In place of calculations or measurements, all entries below give a machine-learned model's estimate of what the named method would yield. Some random noise has been added.

With ML-HSE06, the pair binding strength (energy by which the neutral pair lies below its separate neutral constituents) for the C_i defect and an extra Nb atom between lattice sites in adjacent positions in the silicon lattice is about 1.48 eV.
The ML-HSE06 value of the pair stabilization energy (energy saved by combining two neutral defects into a neutral complex) for germanium with Mn occupying one Ge site sitting right next to Ca on the Ge sublattice is 1.3 eV.
Evaluating the neutral-pair binding energy for a substitutional P atom and one Mn atom in an interstitial position side by side in Si with ML-HSE06 gives about 0.5 eV.
For interstitial vanadium and Au at a site normally held by Ge in adjacent positions in the SiGe (F-43m) lattice (remark: all defects neutral), ML-HSE06 gives the pair binding energy as 1.9 eV.
Here the pair binding energy (energy of the isolated neutral defects minus that of the neutral pair) for a pair of adjacent defects in SiGe, ordered as zinc blende (the real alloy is random) comprising interstitial Cr and interstitial F is given by ML-HSE06 as 0.9 eV.
The neutral complex binding energy that ML-HSE06 assigns to Ca at a site normally held by Si with a single Sc interstitial as its nearest neighbour in Si is 2.5 eV.
This section concerns the Ag interstitial trapped by a cluster of three Zn substituted next to a vacancy in Si (remark: all defects neutral), whose interstitial trapping energy in ML-HSE06 is 3.7 eV.
Entry for an empty Ge lattice site as a nearest neighbour of Bi at a site normally held by Si in SiGe, ordered as zinc blende (the real alloy is random): ML-HSE06 pair binding strength (energy by which the neutral pair lies below its separate neutral constituents) = 2.18 eV.
The entry for the Zr-on-Ge substitution and the P_Si substitutional defect in adjacent positions in the SiGe, ordered as zinc blende (the real alloy is random) lattice records the ML-HSE06 complex binding energy (sum of the two neutral formation energies minus that of the neutral pair) as 1.58 eV.
We report the ML-HSE06 binding energy (separated minus paired, all defects neutral) for a single Pt atom replacing Ge and the Fe-on-Si substitution on neighbouring sites in SiGe, ordered as zinc blende (the real alloy is random) as 0.8 eV.
Turning to a dopant-vacancy complex of composition Mg4V in Si (Fd-3m) with an extra Au atom between lattice sites attached (remark: all defects neutral), the ML-HSE06 interstitial-to-cluster binding energy amounts to about 4.13 eV.
The incremental interstitial binding energy that ML-HSE06 assigns to interstitial Na held at a cluster of four As substituted next to a vacancy in silicon (remark: all defects neutral) is about 2.3 eV.
Going by ML-HSE06, the defect binding energy (pair and separate parts all uncharged, positive means bound) for one Re atom in place of a host Ge atom paired with a substitutional Re atom at nearest-neighbour distance in Ge should be about 1.6 eV.
As for the F_i defect and the B interstitial side by side in germanium (remark: all defects neutral), the defect-pair binding energy with ML-HSE06 comes out at 2.4 eV.
Evaluating the binding energy (separated minus paired, all defects neutral) for the Ti interstitial as a nearest neighbour of substitutional Pt in Si (Fd-3m) with ML-HSE06 gives 1.9 eV.
What does ML-HSE06 give for the pair binding energy of a pair of adjacent defects in Si (Fd-3m) comprising Pt occupying one Si site and one Re atom in place of a host Si atom (remark: all defects neutral)? about 0.6 eV.
ML-HSE06 trap binding energy (last interstitial only, all species neutral, positive if trapped) for an interstitial Mn atom attached to the SV complex in Si (Fd-3m): 3.0 eV.
